Crystal; Space group; Case; Method; Remark; Result
Rh8Hg3Ge4MoO16; C2; -; ML-DFT-r2SCAN; -; shear modulus 41.2 GPa
glassy Si₂₆.₇Al₁₃.₈O₃₀.₄N₂₉.₂; -; -; ML-r2SCAN+rVV10; a learned potential made the glass; ΔEf -2.03 eV atom⁻¹
ZrRu(110) deposited on LaCuO₂(011̄2); -; -; ML-r2SCAN+rVV10; this method failed a lab check; work per unit area to separate the interface into two free surfaces 2.01 J/m^2
NiCr2Se4; Fd-3m; -; ML-r2SCAN+D4; -; bulk modulus B0 80 GPa
glassy Al₁₉.₇Bi₁₇Sn₂.₈O₆₀.₆; -; -; ML-r2SCAN+rVV10; a learned potential made the glass; mass density 6.31 g/cm^3
NbZn₂Ga; P4/mmm; Zn_Ga + Ga_Zn antisite pair, charge: 0; ML-DFT-r2SCAN; -; close anti-site pair energy 0.77 eV
CdInPSe; R3m; In-site Ca; ML-r2SCAN+rVV10 with HSE06 band edges; further charges may be stable; (0/-1) defect level above the top of the valence band 0.12 eV
BiFO₂; P6₃/mmc; -; ML-DFT-r2SCAN; -; hole effective mass 2.63 m₀
SrHfCrGa₆Au₃; P1̄; -; ML-MS2; -; predicted bandgap energy 0.00 eV
Hf(0001) coating on Li₂SiO₃(100); -; -; ML-r2SCAN+rVV10 with HSE06 band edges; -; n-SBH 1.98 eV
Zn₂BeSnSe₄; I4̄; -; ML-DFT-r2SCAN; -; hole effective mass 0.58 m₀
NH₄VO(SeO₄)·H₂O; P2₁; -; ML-DFT-HSE06; -; electronic dielectric constant 3.05